GaAl(PO<sub>4</sub>)<sub>2</sub> [C2] was studied in ML-r²SCAN (remark: without LO-TO splitting), where its ω<sub>max</sub>(Γ) equals 1219 1/cm.

Within ML-r2SCAN+U, Zn2CdNi3F16 [Cmmm] (remark: without LO-TO splitting) is found to have an ω<sub>max</sub>(Γ) of 655 1/cm.